Formula & Theory & Remark & Interfacial work of separation [J m-2] \\
\hline
film of Fm-3m LiF(100) on Fm-3m Cu(111), coincidence cell 4 & ML-r2SCAN+rVV10 & this method failed a lab check & 0.5 \\
P3121 GaPO4(0001) on Pm-3m CsAu(110) & ML-r2SCAN+rVV10 & this method failed a lab check & 1.5 \\
film of P2_1/c Mg3P2O8(011) on Cm ScAl3N4(010) [wurtzite (11-20)] & ML-r2SCAN+rVV10 & this method failed a lab check & 1.0 \\
film of R-3m Ti5Al2C3(0001) on Fm-3m SrO(100), coincidence cell 2 & ML-r2SCAN+rVV10 & this method failed a lab check & 1.1 \\
film of Fm-3m Al(100) on Pmn2_1 Cu2ZnSiS4(110), coincidence cell 2 & ML-r2SCAN+rVV10 & this method failed a lab check & 0.6 \\
film of P-42_1m BaSe3(001) on I4/mcm Mo5Si3(110) & ML-r2SCAN+rVV10 & this method failed a lab check & 2.6 \\
film of R-3m Ba2PCl(10-14) on Pnma SrIn2O4(001), coincidence cell 2 & ML-r2SCAN+rVV10 & this method failed a lab check & 1.1 \\
film of Pm-3m BaMoO3(100) on P4_2/mnm ZnF2(100) & ML-r2SCAN+rVV10 & this method failed a lab check & 1.5 \\